{"compound": "cubic Sc2CaS4 (100) surface", "space_group": "Fd-3m", "system": "from the bulk band edges", "method": "ML-r2SCAN+rVV10", "EA [eV]": 3.6}
{"compound": "tetragonal gold(III) phosphate (AuPO4)", "space_group": "I41/a", "system": "(001) surface plane, from the bulk band edges", "method": "ML-DFT-r2SCAN", "EA [eV]": 5.7}
{"compound": "MnF4", "space_group": "I41/a", "system": "(211) surface, from the bulk band edges", "method": "ML-DFT-HSE06", "EA [eV]": 7.5}
{"compound": "BiO2", "space_group": "C2/c", "system": "(101) surface, from the bulk band edges", "method": "ML-DFT-r2SCAN", "EA [eV]": 5.0}
{"compound": "RbTl2WF6", "space_group": "C2/m", "system": "(11-1) surface, from the bulk band edges", "method": "ML-r2SCAN+U", "EA [eV]": 2.3}
{"compound": "orthorhombic Ca3Al2N4 (010) surface", "space_group": "Pnna", "system": "from the bulk band edges", "method": "ML-DFT-HSE06", "EA [eV]": -0.5}
{"compound": "K5AuO2Te", "space_group": "P4/mmm", "system": "(100) surface, from the bulk band edges", "method": "ML-DFT-HSE06", "EA [eV]": 0.5}
{"compound": "cubic Ca8Te7Se (311) surface", "space_group": "F-43m", "system": "from the bulk band edges", "method": "ML-r2SCAN+rVV10", "EA [eV]": 2.4}
{"compound": "Ba2MgSb2", "space_group": "Ibam", "system": "(110) surface, from the bulk band edges", "method": "ML-r2SCAN+rVV10", "EA [eV]": 1.8}
{"compound": "TeSe2", "space_group": "P41212", "system": "(100) surface, from the bulk band edges", "method": "ML-DFT-r2SCAN", "EA [eV]": 4.3}
{"compound": "rhombohedral Sr2Pt3O8 (20-25) surface", "space_group": "R-3m", "system": "from the bulk band edges", "method": "ML-DFT-HSE06", "EA [eV]": 2.8}
{"compound": "tetragonal GdBi2O4I (001) surface", "space_group": "P4/mmm", "system": "from the bulk band edges", "method": "ML-DFT-r2SCAN", "EA [eV]": 5.1}
{"compound": "triclinic Hf7ThO16 (001) surface", "space_group": "P-1", "system": "from the bulk band edges", "method": "ML-DFT-r2SCAN", "EA [eV]": 2.3}
{"compound": "monoclinic AgMgMnF6 (010) surface", "space_group": "C2/c", "system": "from the bulk band edges", "method": "ML-r2SCAN+U", "EA [eV]": 5.3}
{"compound": "orthorhombic MgBi4S7 (110) surface", "space_group": "Cmcm", "system": "from the bulk band edges", "method": "ML-DFT-HSE06", "EA [eV]": 4.1}
{"compound": "orthorhombic barium metatantalate (BaTa2O6)", "space_group": "Pnma", "system": "(100) surface plane, from the bulk band edges", "method": "ML-DFT-r2SCAN", "EA [eV]": 2.7}
{"compound": "monoclinic AgPdZr2Cl11 (100) surface", "space_group": "C2/m", "system": "from the bulk band edges", "method": "ML-DFT-r2SCAN", "EA [eV]": 5.8}
{"compound": "orthorhombic Ca2GaPN4 (120) surface", "space_group": "Pmn21", "system": "from the bulk band edges", "method": "ML-DFT-HSE06", "EA [eV]": 0.7}
{"compound": "monoclinic mercuric molybdate (HgMoO4)", "space_group": "C2/c", "system": "(110) surface plane, from the bulk band edges", "method": "ML-DFT-r2SCAN", "EA [eV]": 4.8}
{"compound": "triclinic CaCdCu2Ge2Te6 (111) surface", "space_group": "P-1", "system": "from the bulk band edges", "method": "ML-r2SCAN+rVV10", "EA [eV]": 4.2}
{"compound": "rhombohedral Rb2Cd(SeO4)2 (01-12) surface", "space_group": "R-3m", "system": "from the bulk band edges", "method": "ML-DFT-r2SCAN", "EA [eV]": 3.2}
{"compound": "hexagonal La3GeAlSe7 (11-20) surface", "space_group": "P63", "system": "from the bulk band edges", "method": "ML-DFT-r2SCAN", "EA [eV]": 2.6}
{"compound": "Pb2TeSe6", "space_group": "C2/m", "system": "(100) surface, from the bulk band edges", "method": "ML-r2SCAN+rVV10", "EA [eV]": 5.1}
{"compound": "trigonal Ba3SrSb2O9 (10-11) surface", "space_group": "P-3m1", "system": "from the bulk band edges", "method": "ML-DFT-HSE06", "EA [eV]": 2.0}
{"compound": "orthorhombic NaSrB3O6 (010) surface", "space_group": "Pna21", "system": "from the bulk band edges", "method": "ML-DFT-r2SCAN", "EA [eV]": 1.2}
{"compound": "monoclinic MgSi4O9 (111) surface", "space_group": "C2", "system": "from the bulk band edges", "method": "ML-DFT-r2SCAN", "EA [eV]": 2.7}
{"compound": "SbBr3", "space_group": "R-3", "system": "(0001) surface, from the bulk band edges", "method": "ML-DFT-HSE06", "EA [eV]": 3.8}
{"compound": "tetragonal Sm2Fe2O3Se2 (001) surface", "space_group": "I4/mmm", "system": "from the bulk band edges", "method": "ML-DFT-r2SCAN", "remark": "4f levels left out", "EA [eV]": 4.4}
{"compound": "tetragonal Al2SnSe (001) surface", "space_group": "I-42d", "system": "from the bulk band edges", "method": "ML-DFT-HSE06", "EA [eV]": 4.0}
{"compound": "orthorhombic Y6BO6N3 (112) surface", "space_group": "Cmcm", "system": "from the bulk band edges", "method": "ML-DFT-r2SCAN", "EA [eV]": 2.2}
{"compound": "trigonal cadmium dichloride (CdCl2)", "space_group": "P-3m1", "system": "(01-12) surface plane, from the bulk band edges", "method": "ML-r2SCAN+rVV10", "EA [eV]": 4.1}
{"compound": "triclinic RuSi2S4 (100) surface", "space_group": "P-1", "system": "from the bulk band edges", "method": "ML-DFT-HSE06", "EA [eV]": 4.0}